Task: estimate the ML-DFT (r2SCAN) result for YTi14Ga6Ag2 (P-3m1).
Answer: rms Fermi velocity 1.84 ×10⁵ m/s